# Machine-learning estimates for known or invented materials

single-layer MoTe₂/Re(101̄0) interface by ML-r²SCAN+rVV10 with HSE06 band edges (remark: this method failed a lab check) → Φ_Bn 0.7 eV